Estimates, from a fitted model

# ML-estimated enthalpy of formation [eV atom⁻¹]; ML-estimated Debye temperature θ_D [K]
AgF4Ho | -3.27 280
monoclinic In8Ni3 (#12) | -0.18 253
tetragonal Ga3O5 (#140) | -2.23 554
Cu3N2O11P2Y4 | -2.58 433
O5TeTi | -2.01 518
EuF3H12O6 | -1.59 362
yttrium sesquiselenide | -2.14 246
SbO2.22F0.78 | -1.73 420
CrEu2O5 | -3.05 393
silver monohydride | 0.19 233
Yb4Si4Ir3O20 | -2.69 394
MoO18Sn4Sr7 | -2.67 454
BaO3Tc | -2.46 436
Cu6O13Ti3Zn | -1.87 464
FeGd3O6 | -3.30 403
Na3In2MoN5 | -0.32 363
SiBiBr7 | -0.78 119
Bi2S2Sc0.875Y2.625 | -1.59 228
Tm0.85Tb0.15S0.89 | -2.20 265
RbH0.6Na1.4N | -0.17 230
lithium hexaboride | -0.25 1141
tetragonal BaF10Mg4 (#87) | -3.95 459
ordered AuS1.5Te1.5Tl | -0.14 144
Bi2Cd | 0.00 114
Mn3Ni2O8 | -1.73 559
Cd2HgHo4O9 | -2.83 315
FI | -0.87 138
WO0.047N0.893 | -0.31 446
Be22W | -0.06 998
CuInPt2 | -0.44 279
Ge3AgBr7 | -0.59 139
Ge0.93Sn0.07 | -0.01 340